Rough figures, taken from calculations and perturbed at random.

We report the approximate r2SCAN+rVV10 with HSE06 band edges VBM of PbS relative to MoS2 for PbS (111) grown on rhombohedral MoS2 (0001) as 1.48 eV.
For the VBM of ZrO2 relative to HfSiO4 for tetragonal ZrO2 (100) grown on HfSiO4 (101), the approximate r2SCAN+rVV10 with HSE06 band edges value is about -0.05 eV.
Within approximate r2SCAN+rVV10 with HSE06 band edges, the VBM of LaYO3 relative to FeSi for LaYO3 (001) grown on FeSi (110) comes to about -3.72 eV.
The approximate r2SCAN+rVV10 with HSE06 band edges result for the VBM of MoSe2 relative to AlGa3N4 of MoSe2 (0001) grown on AlGa3N4 (010) [wurtzite (11-20)] is 1.4 eV.
For B (11-20) grown on AlF3 (11-20), the approximate r2SCAN+rVV10 with HSE06 band edges VBM of B relative to AlF3 is about 8.44 eV.
At the approximate r2SCAN+rVV10 with HSE06 band edges level, the VBM of CdS relative to Bi2O2Se for cubic CdS (110) grown on Bi2O2Se (103) is -1.34 eV.
Note on Pnma BaCO3(001) on P63mc ZnO(10-10): VBM of BaCO3 relative to ZnO with approximate r2SCAN+rVV10 with HSE06 band edges is -2.3 eV.
With the approximate r2SCAN+rVV10 with HSE06 band edges functional, the VBM of Mg3Nb6O11 relative to BaTe2 for Mg3Nb6O11 (10-10) grown on BaTe2 (101) works out to about -0.8 eV.
Note on Y2Ge2O7 (100) grown on SrIn2P2 (0001): VBM of Y2Ge2O7 relative to SrIn2P2 with approximate r2SCAN+rVV10 with HSE06 band edges is -4.83 eV.
System: BiI3 (0001) grown on BaF2 (111); functional: approximate r2SCAN+rVV10 with HSE06 band edges; VBM of BiI3 relative to BaF2: about 1.66 eV.
The approximate r2SCAN+rVV10 with HSE06 band edges data give the VBM of MoTe2 relative to Li2O for hexagonal MoTe2 (0001) grown on Li2O (111) as about 0.64 eV.
Note on Sb2S3 (100) grown on CaWO4 (001): VBM of Sb2S3 relative to CaWO4 with approximate r2SCAN+rVV10 with HSE06 band edges is about 2.46 eV.
Density functional theory with approximate r2SCAN+rVV10 with HSE06 band edges puts the VBM of SrCaSn relative to MgF2 for SrCaSn (100) grown on MgF2 (101) at about 7.79 eV.
System: CaMg2Bi2 (0001) grown on CdGeAs2 (100); functional: approximate r2SCAN+rVV10 with HSE06 band edges; VBM of CaMg2Bi2 relative to CdGeAs2: about 1.19 eV.
For Pnma Ca2Si(001) on I4/mmm OsAl2(110), the VBM of Ca2Si relative to OsAl2 at the approximate r2SCAN+rVV10 with HSE06 band edges level of theory is 0.01 eV.
Here the VBM of SrZn2P2 relative to RuGa2 for SrZn2P2 (0001) grown on RuGa2 (001) is given by approximate r2SCAN+rVV10 with HSE06 band edges as -1.22 eV.
